Estimated by a model fitted to DFT

Task: estimate the ML-estimated HSE06 hybrid DFT result for a Li interstitial defect paired with a W dopant on an Al site in theta-Al2O3 (remark: shallow levels aren't counted).
Answer: (2+/3+) level relative to the valence band maximum 2.26 eV

Task: estimate the ML-predicted HSE06 hybrid DFT result for a Si dopant on an O site paired with a P dopant on an In site in bixbyite In2O3 (Ia-3).
Answer: E_bind (neutral defects, positive = bound) 2.87 eV

Task: estimate the ML-HSE06 hybrid DFT result for a Lu dopant on a Zn site paired with an Ag dopant on a Zn site in wurtzite OZn.
Answer: E_bind (Ag(Zn)⁻ + Lu(Zn)⁺ ⇌ (Ag(Zn)–Lu(Zn))⁰, positive = bound) 0.55 eV

Q: What does estimated HSE06 hybrid DFT give for a vanadium dopant on a Si site paired with a Co dopant on a C site in 4H-CSi (remark: shallow levels aren't counted)?
A: The (+/2+) level's depth below the conduction band minimum is 2.37 eV.

Task: estimate the surrogate HSE06 hybrid DFT result for a Be interstitial defect paired with a substitutional C impurity in c-Si.
Answer: E_bind (C(Si)⁰ + Be(i)⁰ ⇌ (C(Si)–Be(i))⁰, positive = bound) 0.54 eV

Q: What does ML-estimated HSE06 hybrid DFT give for Ba on Si's site next to I on N's site in β-Si3N4 (P63/m)?
A: The E_bind (Ba(Si)²⁻ + I(N)²⁺ ⇌ (Ba(Si)–I(N))⁰, positive = bound) is 3.46 eV.

Task: estimate the ML-estimated HSE06 hybrid DFT result for B on Y's site next to interstitial H in cubic Y2O3 (Ia-3).
Answer: E_bind (n-type limit, E_F = E_c, positive = bound) 0.27 eV

Task: estimate the surrogate r2SCAN meta-GGA result for Ru(i) diffusion in HfO2 (P21/c) (monoclinic, neutral charge state).
Answer: migration barrier 2.64 eV